Output of a DFT surrogate (not first-principles results)

ML-r2SCAN+rVV10 run on SrMg2Bi2(0001) [P-3m1] with a Hf(10-10) [P63/mmc] overlayer (remark: this method failed a lab check) finished: work of interfacial separation = 1.90 J m-2
ML-r2SCAN+rVV10 run on Ga2AsP(112) [P-4m2] [zincblende (110)] with a GeTe(100) [Fm-3m] overlayer (remark: this method failed a lab check) finished: work of interfacial separation = 0.61 J m-2